All values below are estimates from a machine-learned model of what the named method would give, not calculations or measurements. Some random noise has been added.

For reference, the ML-estimated r²SCAN bulk-to-interface segregation energy for the Hf$_{3}$Ge$_{2}$/Si(001) heterointerface hosting interstitial Ni (remark: an idealized interface) is -1.0 eV.
With ML-estimated HSE, the pairing energy (neutral pair from neutral constituents, positive if bound) for the boron-aluminum pair (B_Si–Al_i) in zinc-blende Si0.5Ge0.5 (alloy in an ordered configuration) is 1.5 eV.
Property: neutral-interstitial binding energy; system: an extra Zn atom between lattice sites added to a dopant-vacancy complex of composition In3V in Ge; ML-estimated HSE value: 2.0 eV.
The predicted interface segregation energy for the Nb interstitial at the boundary between Ge(110) and a film of Ru (hcp) (remark: an idealized interface), using ML-estimated r²SCAN, is -3.1 eV.
What does ML-estimated HSE give for the total vacancy-dopant binding energy of a vacancy decorated with one B and two P on adjacent substitutional sites in Si (remark: all defects neutral)? 3.88 eV.
In ML-estimated r²SCAN, the relaxed separation energy per unit area associated with the CuPd(110)-on-tugarinovite-type WO$_{2}$(100) interface carrying 13.5 atoms of P per square nanometre (remark: not checked against measurements) is 1.04 J/m².
For B on Ge's site next to interstitial Cr in rutile GeO2 (P42/mnm), ML-estimated HSE gives the binding energy Eb (neutral defects, energy released on pairing) as 5.7 eV.
The ML-estimated r²SCAN dopant segregation energy for an extra C atom between lattice sites at the junction of La$_{2}$Ni$_{3}$ and Si(001) (remark: an idealized interface) is -3.2 eV.
For the lithium–chromium complex (Li_i–Cr_Si) in zinc blende Si0.5Ge0.5 (No. 216, an ordered alloy), the ML-estimated HSE pair binding energy (neutral pair from neutral constituents, > 0 is attractive) is 1.6 eV.
With ML-estimated r2SCAN+rVV10, the relaxed work of adhesion for a film of Cr(110) on VSi-terminated A15-type V$_{3}$Si(001) with a sheet density of 4.6e14 C atoms per cm² at the interface (remark: this method has passed no lab check, and failed one on pairs that react) is 4.3 J/m².
The table lists the ML-estimated r²SCAN relaxed adhesion energy (work per area to split the interface, minimized over which surface keeps the impurity) for Ru(0001)/B-type pentoxide-type Nb$_{2}$O$_{5}$(111) with S at a dose of 6.0e14 cm^-2 between film and substrate (remark: not checked against measurements) as 0.1 J/m².
The short answer is that the ML-estimated HSE binding energy E_b (neutral defects, positive = bound) for the boron–palladium complex (B_i–Pd_i) in disilicon dinitride oxide (Si2N2O) (Cmc2_1, No. 36) is 2.9 eV.
The entry for the W(110)/rock salt-type TiN(110) interface after the addition of N at a coverage of 0.91 ML (remark: this method has passed no lab check, and failed one on pairs that react) records the ML-estimated r2SCAN+rVV10 separation energy per unit area (after relaxation, impurity kept on the side that minimizes the energy) as about 2.68 J/m².
With ML-estimated r2SCAN+rVV10, the relaxed work of separation (cost per unit area of detaching the film, with the impurity on the more favourable face) for the CuZn(110)/rock salt-type MgO(110) interface after the addition of a sheet density of 9.4e14 N atoms per cm² (remark: this method failed a lab check: a work of adhesion's change between two substrates) is 1.2 J/m².
